Surrogate-model predictions

1. I4/mcm Nb5Si3(101) on Pmmn CuTe(001): estimated r²SCAN+rVV10 ideal work of separation 1.5 J m⁻²
2. CrB-type TaB(010) on orthorhombic BaZnOS(110): estimated r²SCAN+rVV10 (remark: this method failed a lab check: work of separation) ideal work of separation 3.2 J m⁻²
3. P-3m1 MgI2(0001) on P4/mbm KAlF4(001): estimated r²SCAN+rVV10 ideal work of separation 0.1 J m⁻²
4. I4/mmm NbGa3(001) on Fm-3m Ir(111): estimated r²SCAN+rVV10 ideal work of separation 4.7 J m⁻²
5. cubic PtAl(110) on monoclinic NbAs2(20-1): estimated r²SCAN+rVV10 ideal work of separation 2.4 J m⁻²
6. CuZn(110) bonded to delafossite-structured PtCoO2(01−12): estimated r²SCAN+rVV10 (remark: this method has passed no lab check, and failed one on pairs that react) ideal work of separation 2.3 J m⁻²
7. cubic PdCu3(110) on orthorhombic Rb2PtS2(013): estimated r²SCAN+rVV10 (remark: this method failed a lab check: work of separation) ideal work of separation 1.4 J m⁻²
8. cubic PdCu3(100) on fcc Pb(100): estimated r²SCAN+rVV10 ideal work of separation 2.2 J m⁻²
9. orthorhombic V3B4(001) on cubic TbNiSb(100): estimated r²SCAN+rVV10 (remark: this method failed a lab check: work of separation) ideal work of separation 3.1 J m⁻²
10. Pb(001) bonded to rock salt-structured KBr(001): estimated r²SCAN+rVV10 (remark: this method failed a lab check: a work of adhesion's change between two substrates) ideal work of separation 0.3 J m⁻²
11. rhombohedral CdCN2(11-20) on orthorhombic MgTe2O5(010): estimated r²SCAN+rVV10 ideal work of separation 0.9 J m⁻²
12. Fe(110) on CaO(110) (rock salt structure): estimated r²SCAN+rVV10 (remark: this method failed a lab check: a work of adhesion's change between two substrates) ideal work of separation 1.8 J m⁻²
13. Pm-3m SrTiO3(100) on P-4m2 CdZnTe2(001) [zincblende (100)]: estimated r²SCAN+rVV10 ideal work of separation 0.7 J m⁻²
14. trigonal CaMg2Sb2(0001) on corundum-type Mg4Nb2O9(0001): estimated r²SCAN+rVV10 ideal work of separation 1 J m⁻²
15. orthorhombic LaYO3(001) on cubic SrZrO3(110): estimated r²SCAN+rVV10 ideal work of separation 2.7 J m⁻²
16. hexagonal Zr(0001) on tetragonal ZnCN2(110): estimated r²SCAN+rVV10 (remark: this method failed a lab check: work of separation) ideal work of separation 2.4 J m⁻²
17. Pmmn Cu3Al(001) on Im-3m Cr(100): estimated r²SCAN+rVV10 ideal work of separation 3 J m⁻²
18. cubic Rb2TeCl6(100) on rhombohedral BaSiF6(10-10): estimated r²SCAN+rVV10 ideal work of separation 0.4 J m⁻²
19. orthorhombic CuTe(001) on tetragonal Ti5Si4(100): estimated r²SCAN+rVV10 ideal work of separation 1.7 J m⁻²
20. fcc Ag(110) on hexagonal ScTe(10-10): estimated r²SCAN+rVV10 ideal work of separation 0.7 J m⁻²
21. monoclinic CuAl(001) on cubic NbRuSb(100): estimated r²SCAN+rVV10 (remark: this method failed a lab check: work of separation) ideal work of separation 2.7 J m⁻²
22. α-Ga(100) on ε-GaSe(0001): estimated r²SCAN+rVV10 (remark: this method failed a lab check: work of separation) ideal work of separation 0.4 J m⁻²
23. tetragonal Sn(100) on β-Mo2N(101): estimated r²SCAN+rVV10 ideal work of separation 3.2 J m⁻²
24. hexagonal NbSe2(0001) on B2 TiRe(111): estimated r²SCAN+rVV10 ideal work of separation 2.5 J m⁻²